Formula	Method	Remark	Result
GaAs/ZnS0.1875Se0.8125 on GaAs(001)	ML-HSE06 + SOC	this method failed a lab check	electron barrier from GaAs into ZnS0.1875Se0.8125 0.12 eV
Hg0.5Mg0.5Se0.125Te0.875/MgTe on In0.8125Ga0.1875Sb(001)	ML-HSE06 + SOC	this method failed a lab check	electron barrier from Hg0.5Mg0.5Se0.125Te0.875 into MgTe 1.31 eV
interface of In0.9375Ga0.0625As0.75Sb0.25 with GaAsP (P fraction 0.1875), pseudomorphic on InAs(001)	ML-HSE06 + SOC	this method failed a lab check	electron barrier from In0.9375Ga0.0625As0.75Sb0.25 into GaAs0.8125P0.1875 0.22 eV
interface of SiGe (Ge fraction 0.4375) with ZnTe, pseudomorphic on CdSe(001)	ML-HSE06 + SOC	this method failed a lab check	electron barrier from Si0.5625Ge0.4375 into ZnTe 1.27 eV
interface of Al0.9375Ga0.0625As0.875P0.125 with Al0.375Ga0.625As0.875P0.125, pseudomorphic on InP(001)	ML-HSE06 + SOC	this method failed a lab check	electron barrier from Al0.9375Ga0.0625As0.875P0.125 into Al0.375Ga0.625As0.875P0.125 0.07 eV
interface of CdS with InGaP (In fraction 0.8125), pseudomorphic on GaAs(001)	ML-HSE06 + SOC	this method failed a lab check	electron barrier from CdS into In0.8125Ga0.1875P 0.45 eV
interface of In0.1875Ga0.8125As0.5625Sb0.4375 with In0.125Al0.875As0.5625Sb0.4375, pseudomorphic on InP(001)	ML-HSE06 + SOC	this method failed a lab check	electron barrier from In0.1875Ga0.8125As0.5625Sb0.4375 into In0.125Al0.875As0.5625Sb0.4375 0.57 eV
interface of AlGaAs (Al fraction 0.5) with In0.75Ga0.25As0.3125P0.6875, pseudomorphic on AlAs(110)	ML-HSE06 + SOC	this method failed a lab check	electron barrier from Al0.5Ga0.5As into In0.75Ga0.25As0.3125P0.6875 -0.54 eV
GaSb/In0.5625Al0.4375As on InAs(001)	ML-HSE06 + SOC	this method failed a lab check	electron barrier from GaSb into In0.5625Al0.4375As -0.39 eV
interface of HgMgTe (Hg fraction 0.6875) with MgTe, pseudomorphic on CdTe(001)	ML-HSE06 + SOC	this method failed a lab check	electron barrier from Hg0.6875Mg0.3125Te into MgTe 1.57 eV
interface of In0.125Ga0.875As0.8125Sb0.1875 with GaAsP (P fraction 0.4375), pseudomorphic on GaAs(001)	ML-HSE06 + SOC	this method failed a lab check	electron barrier from In0.125Ga0.875As0.8125Sb0.1875 into GaAs0.5625P0.4375 0.37 eV
In0.125Ga0.875As/In0.3125Al0.6875As on GaAs(001)	ML-HSE06 + SOC	this method failed a lab check	electron barrier from In0.125Ga0.875As into In0.3125Al0.6875As 0.36 eV